## hexagonal Hf3La2Ni3 (P63/mcm, No. 193)
ML-r²SCAN results
unscreened Drude plasma energy: 2.56 eV